Surrogate-model predictions

According to ML-HSE06, the V_O-Li_i complex in monoclinic HfO2 has a reaction energy gain for v_O(-1) + Li_i(+1) → v_O–Li_i(0) of 1.24 eV. According to ML-estimated HSE06, the F-on-C substitution and one Cr atom in an interstitial position on neighbouring sites in 4H-SiC in P63mc has a binding energy for E_F pinned at the conduction band's bottom of 2.63 eV.